{"compound": "CaAu5 on Ga2AsP(110)", "method": "ML-r²SCAN", "interface energy E_int [J/m²]": 0.33}